Surrogate-model predictions

With ML-predicted r²SCAN+rVV10, we obtain for Ta (111) covered by LaRu2 (111) a work per unit area to separate the interface into two free surfaces of 3.9 J/m2.